Q: What does ML-r²SCAN shifted to the HSE06 gap give for monoclinic V2O3(TeO4)2 (No. 15)?
A: The static electronic birefringence is 0.135.

Q: What does ML-r²SCAN+U+rVV10 shifted to the HSE06 gap give for hexagonal rubidium magnesium chloride RbMgCl3 (No. 194)?
A: The static electronic birefringence is 0.0048.

Q: What does ML-r²SCAN+rVV10 shifted to the HSE06 gap give for rhombohedral Sn14H22O8P2S2 (No. 148)?
A: The static electronic birefringence is 0.051.

Task: estimate the ML-r²SCAN shifted to the HSE06 gap result for NaC3O3 (Fddd).
Answer: static electronic birefringence 1.11

Q: What does ML-r²SCAN shifted to the HSE06 gap give for orthorhombic SrSc2SiO3N2 (No. 19)?
A: The static electronic birefringence is 0.044.

Q: What does ML-r²SCAN+rVV10 shifted to the HSE06 gap give for N20H20O6 (P-1)?
A: The static electronic birefringence is 0.31.

Task: estimate the ML-r²SCAN+U shifted to the HSE06 gap result for orthorhombic BO2 (No. 29).
Answer: static electronic birefringence 0.162

Q: What does ML-r²SCAN+rVV10 shifted to the HSE06 gap give for monoclinic C6H8Mn3O10P2 (No. 14)?
A: The static electronic birefringence is 0.058.

Task: estimate the ML-r²SCAN+rVV10 shifted to the HSE06 gap result for orthorhombic RuOF5 (No. 33).
Answer: static electronic birefringence 0.118

Task: estimate the ML-r²SCAN shifted to the HSE06 gap result for orthorhombic cadmium lanthanum copper sulfide CdLaCuS3 (No. 62).
Answer: static electronic birefringence 0.076

Q: What does ML-r²SCAN+U shifted to the HSE06 gap give for Cs2B2S3O13 (P21/c)?
A: The static electronic birefringence is 0.0115.

Q: What does ML-r²SCAN+U shifted to the HSE06 gap give for monoclinic Ni3Se4O10Cl2 (No. 12)?
A: The static electronic birefringence is 0.150.